A (11-22) slab of Ru7C3 (space group P6_3mc, No. 186) was studied in ML-r2SCAN, where its H2O adsorption energy (r2SCAN) equals -0.8 eV.
Within ML-RPBE, a (01-12) slab of Ta8C5 (space group R-3m, No. 166) is found to have a DFT-RPBE adsorption energy E_ads of H of -0.9 eV.
Within ML-r2SCAN, a (051) slab of KAlTlInTe4 (space group P2_1, No. 4) is found to have an energy of sulfur adsorption with the regularized-restored SCAN (r²SCAN) functional of -0.2 eV.
Within ML-r2SCAN, a (10-10) slab of Dy2Ni3Ge (space group P6_3/mmc, No. 194) is found to have a CH3 adsorption energy (r2SCAN) of -0.2 eV.
Within an ML model of the study of adsorption in HSE06+D4 (starting from r²SCAN's structures), the (01-18) surface of Nb5W3 (space group R3m) is found to have an adsorption energy E_ads of COOH calculated using HSE06 with the D4 dispersion correction of -2.8 eV.
Within an ML model of the study of adsorption in HSE06 (starting from r²SCAN's structures), a (100) slab of FeGa2S4 (space group I-4, No. 82) is found to have a ΔE_ads(HCOO) at the HSE06 level of -1.1 eV.
Within ML-RPBE, a (100) slab of Sr2ZnReO6 (space group P2_1/c, No. 14) is found to have a DFT-RPBE adsorption energy E_ads of H of -0.4 eV.
Within an ML model of the study of adsorption in HSE06 (starting from r²SCAN's structures), a (010) slab of Ca2GaCrO5 (space group Pmc2_1, No. 26) is found to have a hydrogen adsorption energy calculated with the HSE06 hybrid functional of -0.3 eV.